A fitted model's guesses for known or invented materials (not simulated directly):

| formula | symmetry | system | method | remark | result |
|---|---|---|---|---|---|
| Pt<sub>3</sub>La on top of a-ZrO<sub>2</sub> | - | - | ML-r²SCAN | a learned potential made the glass | unrelaxed work of separation 2.5 J/m² |
| Co | #223 | dilute Sr impurity | ML-r²SCAN | - | heat of solution from its element 4.4 eV |